Estimates for ideal, clean interfaces

## P4/mmm MnIr (112) with a P4/mbm Nb₃Si₂ (111) overlayer
estimated r²SCAN+rVV10 results
work of separation: 4.01 J/m²

## P4/nmm BiOF (001) with a Pnnm CuSe₂ (010) overlayer
estimated r²SCAN+rVV10 results
remark: this method failed a lab check: work of separation
work of separation: 0.29 J/m²

## P6₃/mmc Pt₂Si₃ (10-10) with a Fddd TiGe₂ (111) overlayer
estimated r²SCAN+rVV10 results
work of separation: 1.8 J/m²

## Fm-3m Li₂O (111) with a Cmcm KCuO₂ (110) overlayer
estimated r²SCAN+rVV10 results
work of separation: 0.57 J/m²

## I41md NbAs(001) on Fm-3m BaSe(100)
estimated r²SCAN+rVV10 results
remark: this method failed a lab check: work of separation
work of separation: 1.27 J/m²

## P42/mnm CrO2(101) on C2/m TaAs2(20-1)
estimated r²SCAN+rVV10 results
work of separation: 1.62 J/m²

## Fm-3m SrO (100) with a Fm-3m ThSe (100) overlayer
estimated r²SCAN+rVV10 results
remark: this method failed a lab check: work of separation
work of separation: 0.5 J/m²

## Fm-3m NbN(100) on I4/mcm SrS2(001)
estimated r²SCAN+rVV10 results
remark: this method failed a lab check: work of separation
work of separation: 2.02 J/m²

## Cu (111)/ZrO₂ (210) (polar orthorhombic hafnia type)
estimated r²SCAN+rVV10 results
remark: this method failed a lab check: a work of adhesion's change between two substrates
work of separation: 1.12 J/m²

## Pnma SrSnO₃ (010) with a Fm-3m CsF (100) overlayer
estimated r²SCAN+rVV10 results
work of separation: 1.48 J/m²

## Fm-3m Co(100) on R-3m NaErS2(10-14)
estimated r²SCAN+rVV10 results
remark: this method failed a lab check: work of separation
work of separation: 1.51 J/m²

## F-43m ScPtSb (100) with a Fm-3m Cu (111) overlayer
estimated r²SCAN+rVV10 results
remark: this method failed a lab check: work of separation
work of separation: 2.01 J/m²

## Fm-3m Cu (100) with an I4/mcm Mo₅Si₃ (100) overlayer
estimated r²SCAN+rVV10 results
work of separation: 3.77 J/m²

## P21/m HfS3(001) on P63mc AlN(11-20)
estimated r²SCAN+rVV10 results
work of separation: 0.41 J/m²

## Fm-3m Co₂MnGe (110) with a P-3m1 Zr₅Te₆ (10-11) overlayer
estimated r²SCAN+rVV10 results
work of separation: 1.69 J/m²

## Cu (111)/C40-type TaSi₂ (11−21)
estimated r²SCAN+rVV10 results
remark: this method has passed no lab check, and failed one on pairs that react
work of separation: 3.44 J/m²

## R-3m GeSb2Te4(0001) on I4/mmm Tb2O2Te(101)
estimated r²SCAN+rVV10 results
work of separation: 0.42 J/m²

## Fm-3m Ca (111) with a Pmmn CuTe (001) overlayer
estimated r²SCAN+rVV10 results
work of separation: 1.72 J/m²

## P6₃mc ZnO (10-10) with a P6/mmm TiB₂ (10-11) overlayer
estimated r²SCAN+rVV10 results
remark: this method failed a lab check: work of separation
work of separation: 2.06 J/m²

## Sb (0001)/scheelite-type BaWO₄ (101)
estimated r²SCAN+rVV10 results
remark: this method failed a lab check: a work of adhesion's change between two substrates
work of separation: 0.25 J/m²

## R-3 MgPSe₃ (0001) with a R-3m Sr₃V₂O₈ (0001) overlayer
estimated r²SCAN+rVV10 results
work of separation: 0.29 J/m²

## Pmmn Ag₃Sn (001) with a P4/mbm Ta₃B₂ (110) overlayer
estimated r²SCAN+rVV10 results
work of separation: 3 J/m²

## P-3m1 Ag₂BaS₂ (10-11) with a P6/mmm CoSn (10-10) overlayer
estimated r²SCAN+rVV10 results
remark: this method failed a lab check: work of separation
work of separation: 1.17 J/m²

## Pnma Co₂Si (101) with an I4/mcm CuAl₂ (110) overlayer
estimated r²SCAN+rVV10 results
work of separation: 4.16 J/m²